Learned estimates of DFT results for real and hypothetical materials

Ba2Sb2Te3O3 (Pc); ML-r2SCAN+U; phonon contribution to the Helmholtz free energy (T = 600 K) -184 meV per atom
MgCoF4 (I41md); ML-r2SCAN+U; phonon contribution to the Helmholtz free energy (T = 600 K) -67 meV per atom